Properties predicted by machine learning for materials that may not exist (not simulated directly):

| Formula | Symmetry | Theory | Result |
|---|---|---|---|
| C4H4Mo2Sb2O6 | No. 61 | ML-r2SCAN+rVV10 | density ρ 4.33 g/cm3 |
| Sr3Ga2Si3 | Cmcm | ML-r2SCAN | lowest volume plasmon energy E_p 12.6 eV |